These calculated values have been blurred a little, so none is exact.

At the approximate HSE06 hybrid DFT level, the metastable transition level below conduction band (+3/+2) for a complex of As replacing N and Cd replacing Ga (As_N–Cd_Ga) in GaN (gallium nitride) (remark: As_N–Cd_Ga(+3) can rearrange into a lower defect; As_N–Cd_Ga can rearrange into a lower defect) is 2.3 eV.
The approximate HSE06 hybrid DFT metastable transition level below conduction band (0/-1) for a complex of a Sr vacancy and a H interstitial (V_Sr–H_i) in antiferrodistortive strontium titanate (remark: sensitive to the host's soft mode; the perfect host can distort, which the reference lacks) is 3.44 eV.
Estimated metastable transition level below conduction band (-2/-3) for a complex of Ca replacing Ga and a Ga vacancy (Ca_Ga–V_Ga) in GaN (gallium nitride) (remark: Ca_Ga–v_Ga can rearrange into a lower defect) (approximate HSE06 hybrid DFT): 1.12 eV.
With exchange and correlation described by approximate HSE06 hybrid DFT, the metastable transition level below conduction band (+3/+2) for an oxygen divacancy (V_O–V_O) in theta-alumina is 4.1 eV.
The approximate HSE06 hybrid DFT number for the metastable transition level below conduction band (0/-1) of interstitial F next to interstitial O in 4H-SiC (P63mc) is about 2.9 eV.
The approximate HSE06 hybrid DFT prediction for the metastable transition level below conduction band (-1/-2) of a complex of Sb replacing Ge and a Ge vacancy (Sb_Ge–V_Ge) in argutite (germanium dioxide) is 2.62 eV.
Result for a complex of Be replacing Ga and S replacing O (Be_Ga–S_O) in monoclinic gallium oxide, approximate HSE06 hybrid DFT level, metastable transition level below conduction band (0/-1): about 2.28 eV.
At the approximate HSE06 hybrid DFT level, the metastable transition level below conduction band (+2/+1) for a complex of a H interstitial and a H interstitial (H_i–H_i) in zircon-type ZrSiO4 is 1.46 eV.
With the approximate HSE06 hybrid DFT functional, the metastable transition level below conduction band (+3/+2) for a complex of C replacing Ga and a N vacancy (C_Ga–V_N) in GaN (gallium nitride) (remark: C_Ga–v_N can rearrange into a lower defect) works out to 2.5 eV.
Going by approximate HSE06 hybrid DFT, the metastable transition level below conduction band (-1/-2) for a vacancy of N next to a vacancy of Si in beta-Si3N4 (P63/m) should be 3.4 eV.
Entry for Hf replacing La (Hf_La) in hexagonal lanthanum oxide (P-3m1) (remark: a level of Hf_La(0) may be missing): approximate HSE06 hybrid DFT metastable transition level below conduction band (+1/0) = 0.9 eV.
The predicted metastable transition level below conduction band (+3/+2) for a complex of N replacing O and a H interstitial (N_O–H_i) in cubic yttrium oxide, using approximate HSE06 hybrid DFT, is about 4.3 eV.
Estimated metastable transition level below conduction band (+4/+3) for an oxygen divacancy (V_O–V_O) in rutile titanium dioxide (remark: sensitive to the host's soft mode; v_O–v_O(+4) may not be converged) (approximate HSE06 hybrid DFT): about -0.06 eV.
[approximate HSE06 hybrid DFT] The metastable transition level below conduction band (+7/+6) for C on O's site next to Cl on O's site in monoclinic ZrO2 (P21/c) (remark: the host may rearrange around C_O–Cl_O(+7); C_O–Cl_O(+7) may not be converged; a level of C_O–Cl_O may be missing) is 2.3 eV.
[approximate HSE06 hybrid DFT] The metastable transition level below conduction band (+1/0) for a complex of P replacing C and a H interstitial (P_C–H_i) in 4H-silicon carbide (P63mc) is about 2.70 eV.
